Surrogate-model predictions

We ran ML-predicted hybrid DFT (HSE06) on Ni in an interstitial position next to a monovacancy in diamond cubic Si (space group Fd-3m) and found that its pairing energy (positive = bound) for EF at midgap is 1.34 eV.
We ran ML-estimated hybrid DFT (HSE06) on a Zn atom occupying a Si lattice site next to a Si-on-C antisite in 4H-CSi (space group P6₃mc) (remark: shallow levels aren't counted) and found that its charge-state transition level (+1/+2) referenced to the VBM is 0.55 eV.
When vanadium in an interstitial position next to a C atom occupying a Zr lattice site in m-O₂Zr is calculated with ML-estimated hybrid DFT (HSE06), the pairing energy (positive = bound) for (C_{Zr}–vanadiumᵢ)⁺³ formed from C_{Zr}⁰ + vanadiumᵢ⁺³ is 1.98 eV.
When Zn hopping between interstitial positions in corundum Al₂O₃ (neutral) is calculated with estimated DFT (r2SCAN), the migration barrier is 1.48 eV.
We ran estimated hybrid DFT (HSE06) on Mn in an interstitial position next to a Be atom occupying a Hf lattice site in m-HfO₂ and found that its pairing energy (positive = bound) for (Be_{Hf}–Mnᵢ)⁺² formed from Be_{Hf}⁻² + Mnᵢ⁺⁴ is 4.16 eV.
When a Sr atom occupying a Ga lattice site next to an In atom occupying a Ga lattice site in wurtzite GaN is calculated with ML-hybrid DFT (HSE06) (remark: shallow levels aren't counted), the charge-state transition level (-1/0) referenced to the VBM is 0.69 eV.
We ran ML-hybrid DFT (HSE06) on H in an interstitial position next to a Te atom occupying a N lattice site in wurtzite AlN (remark: shallow levels aren't counted) and found that its charge-state transition level (0/+2) referenced to the VBM is 2.67 eV.
We ran ML-hybrid DFT (HSE06) on a Mo atom occupying a Ga lattice site next to a Fe atom occupying a Ga lattice site in β-Ga₂O₃ (space group C2/m) (remark: shallow levels aren't counted) and found that its charge-state transition level (+2/+3) referenced to the VBM is 1.24 eV.